Approximate values: calculated results with some random noise added.

We consider Ge on Ga's site next to a vacancy of N in wurtzite GaN (P63mc), for which the approximate HSE06 pairing energy (neutral pair from neutral constituents, positive = bound) is about 0.6 eV.
For Fe on Ga's site next to S on N's site in wurtzite GaN (P63mc), approximate HSE06 gives the pairing energy (neutral pair from neutral constituents, positive = bound) as about 1.08 eV.
In this work, the pairing energy (neutral pair from neutral constituents, positive = bound) for O-site C adjacent to In-site Mo (C(O)–Mo(In)) in bixbyite In2O3 (Ia-3, cubic) (remark: a level of C_O–Mo_In may be missing) at the approximate HSE06 level is 2.0 eV.
Method: approximate HSE06; property: pairing energy (neutral pair from neutral constituents, positive = bound); structure: a Be substitutional adjacent to a P substitutional (Be(C)–P(C)) in diamond (C); value: about 5.54 eV.
For a P substitutional adjacent to a lattice vacancy (P(C)–V(C)) in C (Fd-3m, cubic), the pairing energy (neutral pair from neutral constituents, positive = bound) expected from approximate HSE06 is 7.78 eV.
System: an As substitutional adjacent to a P substitutional (As(Si)–P(Si)) in Si; functional: approximate HSE06; pairing energy (neutral pair from neutral constituents, positive = bound): about 0.2 eV.
For Sc on Hf's site next to Sn on Hf's site in monoclinic HfO2 (P21/c), we find the approximate HSE06 pairing energy (neutral pair from neutral constituents, positive = bound) to be about -0.3 eV.
For W on Hf's site next to interstitial O in HfZrO4 (Pc, an ordered alloy), approximate HSE06 gives the pairing energy (neutral pair from neutral constituents, positive = bound) as 3.2 eV.
